Crystal & Symmetry & Method & Electronic dielectric constant \\
\hline
Na6AlGa2P5 & P1 & ML-DFT-r2SCAN & 6.56 \\
Y2Sc2Se2SN2 & P21/c & ML-DFT-r2SCAN & 7.38 \\
FrCeCuS3 & Cmcm & ML-r2SCAN and r2SCAN+rVV10 & 6.60 \\
Zr7RuMo8O32 & I-42m & ML-DFT-HSE06 & 6.32 \\